These calculated values have been blurred a little, so none is exact

Within approximate hybrid DFT (HSE06), Nb_{Hf}-Lu_{Hf} in baddeleyite-type hafnium oxide is found to have a (2-/-) level's depth below the conduction band minimum of 0.91 eV.